Learned estimates of DFT results for possibly hypothetical materials (not simulated directly)

ML-r2SCAN+U run on BaYNiO4 (space group P4/nmm) finished: vibrational free energy (298 K) = 19 meV/atom
ML-r²SCAN run on SrAgInSe3 (space group P21/m) finished: vibrational free energy (298 K) = -53 meV/atom
ML-r2SCAN+rVV10 run on MnCrHfO7 (space group P-3) finished: vibrational free energy (298 K) = 52 meV/atom
ML-r²SCAN run on Fe2VAl (space group Cm) finished: vibrational free energy (298 K) = 19 meV/atom
ML-r²SCAN run on La3InSiS7 (space group P63) finished: vibrational free energy (298 K) = -16 meV/atom
ML-r²SCAN run on LaCd2 (space group Imma) finished: vibrational free energy (298 K) = -74 meV/atom
ML-r2SCAN+U run on Ta2Mo2O11 (space group R-3m) finished: vibrational free energy (298 K) = 38 meV/atom
ML-r²SCAN run on FrBrF4 (space group Immm) finished: vibrational free energy (298 K) = -29 meV/atom